These calculated values have been blurred a little, so none is exact

alpha-Al2O3 (space group No. 167), H(i)-Ca(Al) pair / approximate HSE / transition level below conduction band (+2/+1): 7.76 eV
wurtzite AlN (space group No. 186), N(i)-B(Al) pair / approximate HSE / binding energy (positive if they attract) (B_Al(+1) + N_i(+2) → B_Al–N_i(+3)): 1.57 eV
zinc-blende GaP, phosphorus-vacancy-assisted migration of phosphorus-site selenium, charge state +2 / approximate r²SCAN (remark: The guest and the vacancy have formal charges of one sign, so they may repel, and be kept together only by the definition; The lowest form's or the saddle's largest moves, in the smaller cell and then in HSE06, add up to over 0.8 Å, so HSE06's value is less sure) / migration barrier (in all three dimensions): 3.18 eV
monoclinic HfO2, Ca(Hf)-C(O) pair / approximate HSE / binding energy (positive if they attract) (C_O(+2) + Ca_Hf(-2) → C_O–Ca_Hf(0)): 1.51 eV
C (space group Fd-3m), Al migration by the vacancy mechanism, diamond-cubic, on C's site, paired with a vacancy of C, charge -2, unpaired electrons: 1 / approximate r²SCAN (remark: The r2SCAN search in the smaller supercell gave a path whose top lies 0.2 eV above this path's highest saddle in that same cell) / migration barrier (in all three dimensions): 7.15 eV
diamond cubic Si (space group Fd-3m), Zn on Si's site next to interstitial O / approximate HSE / transition level above valence band (-1/-2): 1.42 eV
zinc-blende SZn (space group No. 216), V(S)-Cl(S) pair / approximate HSE (remark: the host may rearrange around Cl_S–v_S(0)) / transition level above valence band (+1/0): 2.61 eV
4H-CSi (space group No. 186), F(i)-B(Si) pair / approximate HSE (remark: B_Si–F_i can rearrange into a lower defect) / binding energy (positive if they attract) (Fermi level at mid-gap): 0.54 eV
zinc-blende InP (space group No. 216), V(In)-Mg(In) pair / approximate HSE (remark: Mg_In–v_In can rearrange into a lower defect; v_In can rearrange into a lower defect) / binding energy (positive if they attract) (Mg_In(-1) + v_In(-2) → Mg_In–v_In(-3)): -0.3 eV
β-N4Si3, Al(Si)-Al(Si) pair / approximate HSE / transition level above valence band (-1/-2): 1.87 eV
BN (space group No. 216), V(N)-O(N) pair / approximate HSE (remark: O_N–v_N can rearrange into a lower defect) / transition level above valence band (+2/0): 2.85 eV
bixbyite O3Sc2, nickel hopping between interstitial positions, charge state 0 / approximate r²SCAN / migration barrier (in all three dimensions): 0.71 eV
alpha-quartz GeO2, V(O)-Y(Ge) pair / approximate HSE (remark: a lower state of Y_Ge–v_O(+2) may be missing; Y_Ge can rearrange into a lower defect) / binding energy (positive if they attract) (Y_Ge(0) + v_O(+2) → Y_Ge–v_O(+2)): 2.07 eV
alpha-quartz O2Si (space group No. 154), Ge(Si)-C(O) pair / approximate HSE (remark: C_O–Ge_Si can rearrange into a lower defect) / binding energy (positive if they attract) (Fermi level at mid-gap): 0.29 eV
monoclinic ZrO2 (space group P21/c), La on Zr's site next to Mg on Zr's site / approximate HSE (remark: the host may rearrange around La_Zr–Mg_Zr(+1); a lower state of La_Zr–Mg_Zr(+1) may be missing; the host may rearrange around Mg_Zr(+1)) / binding energy (positive if they attract) (La_Zr(0) + Mg_Zr(+1) → La_Zr–Mg_Zr(+1)): 0.91 eV
hexagonal GaN, V(Ga)-B(Ga) pair / approximate HSE (remark: B_Ga–v_Ga can rearrange into a lower defect) / binding energy (positive if they attract) (Fermi level at the conduction band's bottom): 0.1 eV